ML-r2SCAN+rVV10 gives glassy antimony-tellurium (70 at.% Sb and 30 at.% Te) (remark: a learned potential made the glass) an energy of formation ΔEf of 0.06 eV/atom.
ML-r2SCAN+rVV10 predicts that glassy indium bismuth oxide (Bi/(In+Bi) = 0.17) (remark: a learned potential made the glass) has an energy of formation ΔEf of -1.72 eV/atom.
ML-r2SCAN+rVV10 predicts that glassy SiGaPOx (Si:Ga:P = 81:11:8) (remark: a learned potential made the glass) has an energy of formation ΔEf of -2.81 eV/atom.
ML-r2SCAN+rVV10 predicts that amorphous Mo46Hf39Zr15 oxide (remark: a learned potential made the glass) has an energy of formation ΔEf of -2.99 eV/atom.
ML-r2SCAN+rVV10 gives glassy Si0.639C0.361:H (39 at.% H, mass density 1.929 g cm⁻³) (remark: a learned potential made the glass) an energy of formation ΔEf of 0.08 eV/atom.
ML-r2SCAN+rVV10 predicts that amorphous Ge15Nb7S78 (remark: a learned potential made the glass) has an energy of formation ΔEf of -0.20 eV/atom.
ML-r2SCAN+rVV10 predicts that glassy TaYOx (Ta:Y = 91:9) (remark: a learned potential made the glass) has an energy of formation ΔEf of -3.10 eV/atom.
ML-r2SCAN+rVV10 gives amorphous Zr58Bi32Nb10 oxide (remark: a learned potential made the glass) an energy of formation ΔEf of -2.91 eV/atom.
ML-r2SCAN+rVV10 predicts that amorphous Ge14In5Te81 (remark: a learned potential made the glass) has an energy of formation ΔEf of 0.04 eV/atom.
ML-r2SCAN+rVV10 gives amorphous Sc84Mo16 oxynitride with 14% N (remark: a learned potential made the glass) an energy of formation ΔEf of -3.26 eV/atom.
ML-r2SCAN predicts that melt-quenched amorphous Fe–Nb–Ta–Si (58 at.% Fe, 23 at.% Nb, 13 at.% Ta and 6 at.% Si) (remark: a learned potential made the glass) has an energy of formation ΔEf of 0.08 eV/atom.
ML-r2SCAN+rVV10 gives glassy Zr0.47Al0.36Hf0.17Ox (remark: a learned potential made the glass) an energy of formation ΔEf of -3.53 eV/atom.
ML-r2SCAN+rVV10 predicts that melt-quenched amorphous Zn–Fe (53 at.% Zn and 47 at.% Fe, mass density 2.833 g cm⁻³) (remark: a learned potential made the glass) has an energy of formation ΔEf of 0.31 eV/atom.
ML-r2SCAN+rVV10 predicts that glassy Sr-Zr-Ca-O-N (cation ratio Sr:Zr:Ca = 50:43:7, N/(N+O) = 0.15) (remark: a learned potential made the glass) has an energy of formation ΔEf of -3.08 eV/atom.
ML-r2SCAN+rVV10 gives amorphous Ta67Se19Pb14 oxide (remark: a learned potential made the glass) an energy of formation ΔEf of -2.55 eV/atom.
ML-r2SCAN predicts that melt-quenched amorphous Zr–Y (52 at.% Zr and 48 at.% Y) (remark: a learned potential made the glass) has an energy of formation ΔEf of 0.16 eV/atom.
ML-r2SCAN+rVV10 predicts that amorphous Si70Zr30 oxide (remark: a learned potential made the glass) has an energy of formation ΔEf of -3.14 eV/atom.
ML-r2SCAN gives amorphous Ca46Zr38Mg16 (remark: a learned potential made the glass) an energy of formation ΔEf of 0.19 eV/atom.
ML-r2SCAN predicts that amorphous Fe44B30Si20La6 (remark: a learned potential made the glass) has an energy of formation ΔEf of -0.07 eV/atom.
ML-r2SCAN+rVV10 gives amorphous In63W19Sn18 oxide (remark: a learned potential made the glass) an energy of formation ΔEf of -1.90 eV/atom.
ML-r2SCAN gives melt-quenched amorphous Ni–Hf–Zr (45 at.% Ni, 32 at.% Hf and 23 at.% Zr) (remark: a learned potential made the glass) an energy of formation ΔEf of -0.31 eV/atom.
ML-r2SCAN gives melt-quenched amorphous Co–B–P (62 at.% Co, 29 at.% B and 9 at.% P) (remark: a learned potential made the glass) an energy of formation ΔEf of -0.08 eV/atom.
ML-r2SCAN+rVV10 predicts that glassy Si0.61La0.22K0.1Mg0.07Ox (remark: a learned potential made the glass) has an energy of formation ΔEf of -3.16 eV/atom.
ML-r2SCAN+rVV10 predicts that amorphous Al50Ta42Si8 oxide (remark: a learned potential made the glass) has an energy of formation ΔEf of -3.09 eV/atom.
ML-r2SCAN+rVV10 gives glassy Sn0.45Hf0.33Si0.12W0.1Ox (remark: a learned potential made the glass) an energy of formation ΔEf of -2.54 eV/atom.
ML-r2SCAN+rVV10 gives glassy Ni–C–N–H (53 at.% Ni, 23 at.% C, 17 at.% N and 7 at.% H, mass density 2.152 g cm⁻³) (remark: a learned potential made the glass) an energy of formation ΔEf of 0.26 eV/atom.
ML-r2SCAN+rVV10 predicts that amorphous Si8S47Se45 (remark: a learned potential made the glass) has an energy of formation ΔEf of -0.04 eV/atom.
ML-r2SCAN+rVV10 gives glassy C:H (14 at.% H, mass density 2.425 g cm⁻³) (remark: a learned potential made the glass) an energy of formation ΔEf of 0.48 eV/atom.
ML-r2SCAN predicts that melt-quenched amorphous Ni–Ba–Zr (52 at.% Ni, 25 at.% Ba and 23 at.% Zr) (remark: a learned potential made the glass) has an energy of formation ΔEf of -0.12 eV/atom.
ML-r2SCAN+rVV10 gives amorphous B42La33N18Hf7 oxide (remark: a learned potential made the glass) an energy of formation ΔEf of -2.99 eV/atom.
ML-r2SCAN+rVV10 predicts that glassy Hf–Si–N–O (28 at.% Hf, 33 at.% Si, 25 at.% N and 14 at.% O, mass density 2.773 g cm⁻³) (remark: a learned potential made the glass) has an energy of formation ΔEf of -1.43 eV/atom.
ML-r2SCAN+rVV10 gives glassy Ge–As–Se–S (21 at.% Ge, 26 at.% As, 31 at.% Se and 22 at.% S) (remark: a learned potential made the glass) an energy of formation ΔEf of -0.13 eV/atom.